Estimates for ideal, clean interfaces

{"compound": "monoclinic Nb2Se3(10-1) on hexagonal Hf5Al3N(10-10)", "method": "surrogate r2SCAN+rVV10", "work of separation [J/m2]": 1.4}
{"compound": "tetragonal V3B2(100) on tetragonal BaNb4O6(001)", "method": "surrogate r2SCAN+rVV10", "work of separation [J/m2]": 3}